Output of a DFT surrogate for real and hypothetical materials (not calculations):

1. PtS-type PtO (101) surface: ML-r2SCAN+rVV10 E_vac − E_VBM 5.54 eV
2. C25H31O2Rh (110) surface (P1): ML-r2SCAN+rVV10 E_vac − E_VBM 4.59 eV
3. Al3 Bi1 O6 (10-11) surface (R-3c): ML-r2SCAN E_vac − E_VBM 6.04 eV
4. O11 Sr2 W3 (001) surface (P-1): ML-r2SCAN+U+rVV10 E_vac − E_VBM 7.52 eV
5. Ca3 N6 Na4 Si2 (22-1) surface (C2/m): ML-r2SCAN E_vac − E_VBM 2.26 eV
6. Cd1 Cr1 Mg2 O6 (10-1) surface (P2_1): ML-r2SCAN E_vac − E_VBM 6.65 eV
7. Ge9O3N10 (P63), (31-40) surface: ML-r2SCAN E_vac − E_VBM 5.93 eV
8. F12 S2 Ti1 (12-32) surface (R-3): ML-r2SCAN+rVV10 E_vac − E_VBM 8.82 eV
9. In1 S3 Sc1 (110) surface (C2/m): ML-r2SCAN+rVV10 E_vac − E_VBM 6.48 eV
10. BaZr(BO3)2 (R-3c), (0001) surface: ML-r2SCAN E_vac − E_VBM 4.25 eV
11. Ga6 Hg1 Mn3 O15 Sn1 (1-31) surface (P1): ML-r2SCAN E_vac − E_VBM 5.29 eV
12. In2 O5 Si1 (001) surface (I4_1/amd): ML-r2SCAN E_vac − E_VBM 7.28 eV
13. TlBiO2 (R-3m), (0001) surface: ML-r2SCAN E_vac − E_VBM 4.62 eV
14. Al1 K2 O12 Pb4 Sc1 (0001) surface (R-3): ML-r2SCAN E_vac − E_VBM 4.85 eV
15. Sr2CrWO6 (C2/m), (201) surface: ML-r2SCAN+U E_vac − E_VBM 3.24 eV
16. Mn1 O5 Sn1 Sr1 (10-1) surface (C2): ML-r2SCAN E_vac − E_VBM 5.75 eV
17. B3 O12 Pa1 Ta2 (100) surface (I4_1/amd): ML-r2SCAN E_vac − E_VBM 7.51 eV
18. Cd1 Mg2 O6 U1 (211) surface (Fm-3m): ML-r2SCAN E_vac − E_VBM 6.06 eV
19. O6 Rb1 Sb1 Te1 (101) surface (Imma): ML-r2SCAN E_vac − E_VBM 4.68 eV
20. Nb1 O32 Sc7 V8 (11-1) surface (C2): ML-r2SCAN+rVV10 E_vac − E_VBM 5.23 eV
21. Al2 As1 Cd1 P3 Sn1 (010) surface (Cm): ML-r2SCAN+rVV10 E_vac − E_VBM 5.59 eV
22. Hf2TaO2N3 (Cmcm), (010) surface: ML-r2SCAN E_vac − E_VBM 6.15 eV
23. Bi1 F5 Sr1 (011) surface (Imma): ML-r2SCAN E_vac − E_VBM 7.55 eV
24. Ba1 Cs1 Mn1 S4 (100) surface (P2_1/m): ML-r2SCAN+rVV10 E_vac − E_VBM 4.34 eV